Q: What does ML-DFT (r2SCAN) give for a TaPt3/SiGe(100) Schottky contact?
A: The interfacial energy is 0.37 J m-2.

Q: What does ML-r2SCAN with HSE06 band edges give for LaPt2 on Ge(110) (remark: this method failed a lab check)?
A: The electron Schottky barrier is 0.57 eV.

Task: estimate the ML-r2SCAN+rVV10 with HSE06 band edges result for orthorhombic Al2TiO5(011) covered by hexagonal MnBi(10-10) (remark: this method failed a lab check).
Answer: electron Schottky barrier 0.71 eV

Task: estimate the ML-DFT (r2SCAN) result for SmMg2H6 in F-43m (remark: 4f levels left out).
Answer: estimated E_gap 0.00 eV

Q: What does ML-DFT (r2SCAN) give for crystalline InN on amorphous ZrO2 (remark: a learned potential made the glass; this method failed a lab check)?
A: The effective work function (EWF) is 4.22 eV.

Task: estimate the ML-r2SCAN, quasi-harmonic to first order result for Zn3SeO5 in P21.
Answer: α_V/3 at 300 K (r2SCAN) 7.1 ppm/°C

Q: What does ML-r2SCAN+rVV10 give for the (0001) surface of KNaBi2Te4 in R-3m (from the bulk band edges)?
A: The ionisation energy is 3.04 eV.

Q: What does ML-DFT (r2SCAN) give for cubic magnesium hexafluorostannate in Fm-3m, no. 225?
A: The effective mass (holes) is 3.9 m_e.

Task: estimate the ML-r2SCAN+rVV10 result for monoclinic C13H11NOS in P2_1, no. 4.
Answer: effective mass (holes) 8.1 m_e

Task: estimate the ML-DFT (r2SCAN) result for a (110) slab of tetragonal Sc2MgIn9 in P4/mmm, no. 123.
Answer: meta-GGA (r2SCAN) adsorption energy for *F -1.96 eV

Q: What does ML-HSE06, on the structure from B3LYP give for monoclinic Sc2In2AsN3 in C2/c, no. 15?
A: The HSE06 electronic dielectric constant is 9.1.

Q: What does ML-DFT (r2SCAN) give for RhLu on amorphous Al2O3 (remark: a learned potential made the glass; this method failed a lab check)?
A: The effective work function (EWF) is 3.65 eV.

Q: What does ML-r2SCAN on a learned potential's paths give for Vac_Fe migration in orthorhombic Fe5Ga in Cmmm, no. 65 (path: the easiest)?
A: The migration energy is 0.59 eV.

Q: What does ML-r2SCAN, quasi-harmonic to first order give for hexagonal Ti3MoWS3N2 in P6_3/mmc, no. 194?
A: The α_V/3 at 300 K (r2SCAN) is 8.0 ppm/°C.

Q: What does ML-DFT (r2SCAN) give for a solid solution of cadmium in copper at a temperature of 650 K?
A: The intergranular segregation free energy is -0.50 eV.

Q: What does ML-DFT (r2SCAN) give for a (01-15) slab of rhombohedral Ti5H10C12N3 in R3m, no. 160?
A: The surface energy σ is 0.91 J m-2.

Task: estimate the ML-DFT (r2SCAN) result for Mo6CuPt in P4/mmm.
Answer: K_0 262 GPa

Q: What does ML-r2SCAN+rVV10 give for CaMoO4(112) with a NiAl(110) overlayer (remark: this method failed a lab check)?
A: The work of separation (WoS) is 0.70 J m-2.

Task: estimate the ML model of a learned potential result for amorphous Sr60As40 oxynitride with 24% N.
Answer: specific mass 4.33 g/cc

Q: What does ML-r2SCAN+rVV10 with HSE06 band edges give for an orthorhombic SiB3(010)/tetragonal Ba2HfS4(001) stack?
A: The E_v(film) - E_v(substrate) is 0.99 eV.

Task: estimate the ML model of a dielectric-dependent hybrid + SOC result for the Ag0.5K0.5SbO3–Sr0.5Pb0.5Sn0.5Ti0.5O3 heterointerface (substrate: YInO3(001)) (remark: this method failed a lab check).
Answer: E_v(first layer) - E_v(second layer) -0.37 eV

Task: estimate the ML-r2SCAN+rVV10 with HSE06 band edges result for 1L-MoSSe (S side down) on a Pb(111) electrode (remark: this method failed a lab check).
Answer: electron Schottky barrier 0.24 eV

Task: estimate the ML-DFT (r2SCAN) result for orthorhombic La2Na5Pt5 in Pmmm, no. 47.
Answer: ω_p 3.42 eV

Q: What does ML-r2SCAN+rVV10 give for C12H16Ag2SrO6 in P-1?
A: The shear modulus G is 8.5 GPa.